Estimates from a network trained on simulations for real and hypothetical materials (not first-principles results).

1. FeO₁₆Sc₄Si₃ (Pmmm, orthorhombic): ML-r2SCAN+U estimated bandgap energy 0.31 eV
2. BaPdCuSi2 (I-4m2), (116) surface: ML-r²SCAN E_surf 0.82 J/m^2